Machine-learning estimates for materials that may not exist (not first-principles results).

ML-r2SCAN predicts that Zr3In on amorphous Al2O3 (remark: a learned potential made the glass) has a W_sep (unrelaxed) of 2.08 J m-2. ML-r2SCAN predicts that BiZr on amorphous Al2O3 (remark: a learned potential made the glass) has a W_sep (unrelaxed) of 0.67 J m-2. ML-r2SCAN gives a largely disordered AuTi gate on HfO2, with 7 O/nm² at the interface (remark: a learned potential made the glass) a W_sep (unrelaxed) of 3.87 J m-2. ML-r2SCAN predicts that a largely disordered Zn3Ir gate on HfO2 (remark: a learned potential made the glass) has a W_sep (unrelaxed) of 1.57 J m-2. ML-r2SCAN predicts that a Sc3Ti gate on ZrO2 (remark: a learned potential made the glass) has a W_sep (unrelaxed) of 5.01 J m-2. ML-r2SCAN gives a crystalline Zr3MoC4 gate on ZrO2 (remark: a learned potential made the glass) a W_sep (unrelaxed) of 2.07 J m-2. ML-r2SCAN gives Zr3Nb on amorphous HfO2 (remark: a learned potential made the glass) a W_sep (unrelaxed) of 3.65 J m-2. ML-r2SCAN predicts that a Nb3Cu gate on HfO2 (remark: a learned potential made the glass) has a W_sep (unrelaxed) of 2.58 J m-2. ML-r2SCAN predicts that crystalline MoWC2 on amorphous ZrO2 (remark: a learned potential made the glass) has a W_sep (unrelaxed) of 1.54 J m-2. ML-r2SCAN predicts that a RuY gate on HfO2 (remark: a learned potential made the glass) has a W_sep (unrelaxed) of 3.25 J m-2. ML-r2SCAN predicts that crystalline TaWN2 on amorphous HfO2 (remark: a learned potential made the glass) has a W_sep (unrelaxed) of 1.36 J m-2. ML-r2SCAN gives an Ag3Y gate on Al2O3 (remark: a learned potential made the glass) a W_sep (unrelaxed) of 1.86 J m-2. ML-r2SCAN predicts that a largely disordered Mo3Ir gate on SiO2 (remark: a learned potential made the glass) has a W_sep (unrelaxed) of 1.86 J m-2. ML-r2SCAN predicts that a largely disordered TiZn gate on HfO2 (remark: a learned potential made the glass) has a W_sep (unrelaxed) of 3.29 J m-2. ML-r2SCAN gives AlOs on amorphous ZrO2 (remark: a learned potential made the glass) a W_sep (unrelaxed) of 2.73 J m-2. ML-r2SCAN predicts that a Cd3Ir gate on Al2O3 (remark: a learned potential made the glass) has a W_sep (unrelaxed) of 0.68 J m-2. ML-r2SCAN gives a crystalline Al3TiC4 gate on HfO2, with 4.5 O/nm² at the interface (remark: a learned potential made the glass) a W_sep (unrelaxed) of 3.62 J m-2. ML-r2SCAN predicts that a crystalline MoZrN2 gate on Al2O3, with 7 O/nm² at the interface (remark: a learned potential made the glass) has a W_sep (unrelaxed) of 3.63 J m-2. ML-r2SCAN gives a CuTa gate on SiO2 (remark: a learned potential made the glass) a W_sep (unrelaxed) of 0.91 J m-2. ML-r2SCAN predicts that a Pt3La gate on Al2O3 (remark: a learned potential made the glass) has a W_sep (unrelaxed) of 1.94 J m-2. ML-r2SCAN gives a crystalline RuV gate on Al2O3 (remark: a learned potential made the glass) a W_sep (unrelaxed) of 2.77 J m-2. ML-r2SCAN predicts that a Sb3Ag gate on ZrO2, with 2 O/nm² at the interface (remark: a learned potential made the glass) has a W_sep (unrelaxed) of 1.36 J m-2. ML-r2SCAN predicts that a W3Nb gate on ZrO2 (remark: a learned potential made the glass) has a W_sep (unrelaxed) of 3.28 J m-2. ML-r2SCAN gives a crystalline MoNiN2 gate on ZrO2 (remark: a learned potential made the glass) a W_sep (unrelaxed) of 1.97 J m-2.